| compound | symmetry | method | remark | result |
|---|---|---|---|---|
| UPSe(001) | #129 | ML-r2SCAN+rVV10 | - | workfunction 4.82 eV |
| GdBi2AlO6 | #146 | ML-r2SCAN | without LO-TO splitting | maximum zone-center phonon frequency (no LO-TO splitting) 665 1/cm |